Formula; Space group; Case; Method; Remark; Result
Mn4Zn2CN; P-3m1; neutral N vacancy, N-rich; ML-r²SCAN; -; E_form 1.73 eV
P42/mnm MnO2(100) on P42/mnm ZrS2(100); -; -; ML-r2SCAN+rVV10 with HSE06 band edges; -; valence band offset Ev(MnO2) − Ev(ZrS2) -0.97 eV
Cs4SrBr6; R-3c; (12-32) surface; ML-r2SCAN+rVV10; -; surface energy σ 0.24 J/m^2
TiSi3; P21/m; (10-2) surface; ML-LDA; -; work function Φ 4.75 eV
Y4GeSb2Te; P-1, No. 2; interchange of one Sb atom and one Te atom, charge: 0; ML-r2SCAN+rVV10; -; swap energy ΔE_swap for two nearby atoms -0.02 eV
monolayer ZrS3 on TiC(100); -; -; ML-r2SCAN+rVV10; -; unrelaxed W_sep 0.43 J/m^2
P; Cmce, No. 64; dilute Si dopant; ML-r2SCAN+rVV10; -; solution enthalpy referenced to the pure solute element 0.72 eV
MnGeO2(BO3); P2_1/c, No. 14; carriers: electrons; ML-HSE06 with spin-orbit coupling where it matters; -; electron effective mass 3.6 m0
Pa3PuO8; Pm-3m; (211) surface; ML-r²SCAN; -; work function Φ 2.76 eV
Cu2HgSiTe3Se; Cm, No. 8; Pr_Hg; ML-r2SCAN+rVV10 with HSE06 band edges; "further charges may be stable; 4f levels left out"; (+/0) charge transition level above the VBM 0.72 eV
In0.0625Ga0.9375As/GaSb heterojunction, (001) orientation, at the in-plane lattice constant of In0.34Al0.66As; -; -; ML-HSE06+SOC; this method failed a lab check; conduction band offset Ec(GaSb) − Ec(In0.0625Ga0.9375As) 0.59 eV
Au(111)/rock salt-structured NaF(110); -; -; ML-r2SCAN+rVV10; this method failed a lab check; interfacial cleavage energy 0.51 J/m^2
(101) Ga2KVO4 surface; Pmn2_1, No. 31; -; ML-r²SCAN; -; surface energy σ 0.46 J/m^2
film of BaS(100) [Fm-3m] on CsHgF3(100) [Pm-3m]; -; -; ML-r2SCAN+rVV10 with HSE06 band edges; -; valence band offset Ev(BaS) − Ev(CsHgF3) 1.45 eV
Sr2AlGa2As4; Imma; -; ML-r2SCAN+rVV10; -; unscreened plasma frequency 2.99 eV
amorphous Al62Sb38 oxide; -; -; ML-r2SCAN+rVV10; a learned potential made the glass; mass per unit volume 4.59 g/cc
BaSr7Mg9Si2N14; P-1, No. 2; -; ML-r2SCAN+rVV10; -; modulus of rigidity 62 GPa
amorphous SiO2–HfO2 dielectric stack incorporating a layer of P–Mo–O with cation fractions of 75% P and 25% Mo; -; -; ML-r²SCAN; "a learned potential made the glass; this method failed a lab check; the HfO2 is largely crystalline"; Vth change -0.457 V
In2W2O7; P-1, No. 2; N_O; ML-HSE; further charges may be stable; (0/-) charge transition level above the VBM 0.33 eV
monolayer WSe2 supported on 1T-TaSe2; -; -; ML-r2SCAN+rVV10 with HSE06 band edges; this method failed a lab check; electron injection barrier 1.43 eV
Nb3Os on a-ZrO2; -; -; ML-r²SCAN; "a learned potential made the glass; this method failed a lab check"; effective work function (EWF) 3.93 eV
CoSn(10-10) [P6/mmm] on top of Nb2GaC(0001) [P6_3/mmc]; -; -; ML-r2SCAN+rVV10; this method failed a lab check; work of separation (WoS) 4.05 J/m^2
Sc2Al3GaN6; Fddd, No. 70; Va_N; ML-r2SCAN with HSE06 band edges; further charges may be stable; (+/0) charge transition level above the VBM 3.02 eV
PbSnO3/Sr0.5Pb0.5SnO3 on NaSbO3(001); -; -; an ML model of a dielectric-dependent hybrid+SOC; this method failed a lab check; valence band offset Ev(PbSnO3) − Ev(Sr0.5Pb0.5SnO3) 0.00 eV
LaCuSnS3; P2_1/m, No. 11; -; ML-r²SCAN; -; ΔHf -1.25 eV atom⁻¹
amorphous (Al2O3)0.87(Na2O)0.13; -; -; ML-r2SCAN+rVV10; a learned potential made the glass; tensile modulus 133 GPa
CuC10N2H6I4Cl2; P-1; -; ML-r2SCAN+rVV10; -; electron effective mass 16.0 m0
CsLiCeSe3; P2_1/m, No. 11; -; ML-r2SCAN+rVV10; -; mh* 3.5 m0
amorphous B46O20H34 (mass density 2.160 g cm⁻³); -; -; ML-r2SCAN+rVV10; a learned potential made the glass; tensile modulus 181 GPa
Pd(001)/B-terminated aluminium diboride-structured NbB2(0001); -; -; ML-r2SCAN+rVV10; this method failed a lab check; interfacial cleavage energy 4.29 J/m^2
HfNiPtZn; I-4m2, No. 119; -; ML-r²SCAN; -; predicted energy gap 0.00 eV
SrCaMn(PO4)2; P-1, No. 2; -; ML-r2SCAN+U and HSE06; -; high-frequency relative permittivity 2.75